Task: estimate the ML-r2SCAN+U result for Sn2V2O7 (P-1, #2).
Answer: energy of the next same-spin conduction band above the lowest conduction band 0.07 eV